# ML estimates for known or invented materials

ML-r2SCAN run on amorphous SiO2/HfO2 stack with an oxide layer whose cations are 50% dysprosium and 50% lutetium (remark: a learned potential made the glass; this method failed a lab check; the HfO2 is largely crystalline) finished: gate threshold voltage shift = -0.309 V
ML-r2SCAN run on amorphous SiO2/HfO2 with an oxide layer of 75% Ag and 25% Ta (remark: a learned potential made the glass; this method failed a lab check; the HfO2 is largely crystalline) finished: gate threshold voltage shift = -0.857 V
ML-r2SCAN run on amorphous SiO2/HfO2 stack with an oxide layer whose cations are 50% lanthanum and 50% technetium (remark: a learned potential made the glass; this method failed a lab check; the HfO2 is largely crystalline) finished: gate threshold voltage shift = -0.470 V
ML-r2SCAN run on amorphous SiO2/HfO2 with an oxide layer of 75% Mo and 25% Ta (remark: a learned potential made the glass; this method failed a lab check; the HfO2 is largely crystalline) finished: gate threshold voltage shift = -0.265 V
ML-r2SCAN run on amorphous SiO2/HfO2 with an oxide layer of 75% Rb and 25% Ge (remark: a learned potential made the glass; this method failed a lab check; the HfO2 is largely crystalline) finished: gate threshold voltage shift = -1.631 V
ML-r2SCAN run on amorphous SiO2/HfO2 stack with a layer of zirconium oxide at a cation areal density of 3.6×10¹⁴ cm⁻² (remark: a learned potential made the glass; this method failed a lab check; the HfO2 is largely crystalline) finished: gate threshold voltage shift = -0.091 V
ML-r2SCAN run on amorphous SiO2/HfO2 stack with an oxide layer whose cations are 75% strontium and 25% samarium (remark: a learned potential made the glass; this method failed a lab check; the HfO2 is largely crystalline) finished: gate threshold voltage shift = -1.026 V
ML-r2SCAN run on amorphous SiO2/HfO2 stack with an oxide layer whose cations are 50% barium and 50% titanium (remark: a learned potential made the glass; this method failed a lab check; the HfO2 is largely crystalline) finished: gate threshold voltage shift = -0.776 V